Within ML-r2SCAN+rVV10 with HSE06 band edges, the MoSi2 (110)/Sc4C3 (100) interface (remark: this method failed a lab check) is found to have a p-SBH of 0.22 eV.